Estimates for ideal, clean interfaces

Q: What does ML-estimated r²SCAN+rVV10 give for SiC (111)B (F-43m) on top of AlGaN2 (110) (Pmc2_1) [wurtzite (10-10)]?
A: The work of interfacial separation is 3.1 J/m^2.

Q: What does ML-estimated r²SCAN+rVV10 give for P63/mmc Ti2GaN(0001) on Fm-3m Na2Se(111) (remark: this method failed a lab check: work of separation)?
A: The work of interfacial separation is 1 J/m^2.

Task: estimate the ML-estimated r²SCAN+rVV10 result for Nb3B4 (001) (Immm) on top of Cu3PSe4 (110) (Pmn2_1) (remark: this method failed a lab check: work of separation).
Answer: work of interfacial separation 2.6 J/m^2

Task: estimate the ML-estimated r²SCAN+rVV10 result for Mo3Te4 (10-11) (R-3) on top of ScSi (001) (Cmcm).
Answer: work of interfacial separation 1.2 J/m^2

Task: estimate the ML-estimated r²SCAN+rVV10 result for P21/m NbSe3(10-1) on Fm-3m ThN(100).
Answer: work of interfacial separation 1.5 J/m^2

Task: estimate the ML-estimated r²SCAN+rVV10 result for Hf2Si (101) (I4/mcm) on top of Nb4O5 (101) (P4_2/nmc).
Answer: work of interfacial separation 3.5 J/m^2

Q: What does ML-estimated r²SCAN+rVV10 give for B6P (01-12) (R-3m) on top of LiO (0001) (P6_3/mmc)?
A: The work of interfacial separation is 1.4 J/m^2.

Task: estimate the ML-estimated r²SCAN+rVV10 result for Ru (0001) (P6_3/mmc) on top of HoRh (100) (Pm-3m).
Answer: work of interfacial separation 4.4 J/m^2